These calculated values have been blurred a little, so none is exact

[approximate HSE06] α-quartz SiO2, 1NN complex of Ge at a site normally held by Si with a single O vacancy: pair binding energy (Ge_Si(0) + v_O(0) → Ge_Si–v_O(0)) = 1.5 eV
[approximate HSE06] ferroelectric orthorhombic HfO2, nearest-neighbour pair of a vacancy on the Hf sublattice and Ti occupying one Hf site (remark: Ti_Hf–v_Hf(-6) may not be converged; Ti_Hf–v_Hf can rearrange into a lower defect; v_Hf(-4) may not be converged; v_Hf can rearrange into a lower defect): pair binding energy at total charge -6 = -0.38 eV